These calculated values have been blurred a little, so none is exact.

This section concerns substitutional Se on the P site at the In0.5Al0.5P/In0.5Ga0.5P(001) interface (1.55×10¹⁴ per cm²), whose site-energy difference ΔE (In0.5Al0.5P interior − In0.5Ga0.5P interior) in approximate DFT-r2SCAN is 0.0 eV.
Using approximate DFT-r2SCAN, we find that the site-energy difference ΔE (AlAs interior − GaAs interior) for Sc in place of Al or Ga at the interface of AlAs on GaAs(001) (1.56×10¹⁴ per cm²) is about -0.1 eV.
Note that the approximate DFT-HSE06 site-energy difference ΔE (Al0.5Ga0.5As interior − GaAs interior) for substitutional Bi on the As site at the Al0.5Ga0.5As/GaAs(001) interface (1.56×10¹⁴ per cm²) is about 0.1 eV.
Note that the approximate DFT-r2SCAN site-energy difference ΔE (In0.5Al0.5As interior − In0.5Ga0.5As interior) for Cl as an interstitial at the interface of In0.5Al0.5As on In0.5Ga0.5As(001) (1.44×10¹⁴ per cm²) is about -0.19 eV.
In approximate DFT-r2SCAN, the partitioning energy (bulk Ge minus bulk Si) associated with Mg in place of Ge or Si at the interface of Ge on Si(001) (1.69×10¹⁴ per cm²) is about -0.94 eV.
We report the approximate DFT-r2SCAN site-energy difference ΔE (In0.5Al0.5As interior − In0.5Ga0.5As interior) for substitutional Bi on the As site at the In0.5Al0.5As/In0.5Ga0.5As(001) interface (1.44×10¹⁴ per cm²) as about 0.21 eV.
System: Be substituting for Ge or Si at the Si0.75Ge0.25/Si(110) heterointerface (1.19×10¹⁴ per cm²) (remark: the alloy is an ordered stand-in); functional: approximate DFT-r2SCAN; site energy inside Si0.75Ge0.25 with respect to that inside Si: -0.19 eV.
Density functional theory with approximate DFT-HSE06 puts the energy to move the impurity from the Si0.25Ge0.75 interior to the germanium interior for Cu in an interfacial interstitial site of the Ge-on-Si0.25Ge0.75(001) heterostructure (1.59×10¹⁴ per cm²) (remark: another sort of site lies lower; the alloy is an ordered stand-in) at 0.24 eV.
With exchange and correlation described by approximate DFT-HSE06, the site-energy difference ΔE (In0.5Al0.5As interior − In0.5Ga0.5As interior) for substitutional C on the As site at the In0.5Al0.5As/In0.5Ga0.5As(001) interface (1.44×10¹⁴ per cm²) is -0.18 eV.
Question: For S in place of As or P at the interface of In0.5Ga0.5As on InP(001) (1.43×10¹⁴ per cm²), what is the site-energy difference ΔE (In0.5Ga0.5As interior − InP interior) in approximate DFT-r2SCAN? Answer: -0.11 eV.
Modelling Sn substituting for Al or Ga at the Al0.25Ga0.75N/GaN(0001) interface (2.85×10¹⁴ per cm²) with approximate DFT-HSE06, one finds that the site-energy difference ΔE (Al0.25Ga0.75N interior − GaN interior) is about 0.03 eV.
In the approximate DFT-r2SCAN description of Ga in place of Ge or Si at the interface of Si0.5Ge0.5 on Ge(001) (1.55×10¹⁴ per cm²) (remark: the alloy is an ordered stand-in), the site energy inside Si0.5Ge0.5 with respect to that inside Ge is about 0.3 eV.
The site-energy difference ΔE (AlN interior − GaN interior) obtained with approximate DFT-r2SCAN for substitutional S on the N site at the AlN/GaN(0001) interface (2.85×10¹⁴ per cm²) is about 0.68 eV.
The approximate DFT-r2SCAN value of the site energy inside GaAs with respect to that inside Ge for Cu_i at the GaAs/Ge(110) heterointerface (1.46×10¹⁴ per cm²) (remark: another sort of site lies lower) is about 0.23 eV.
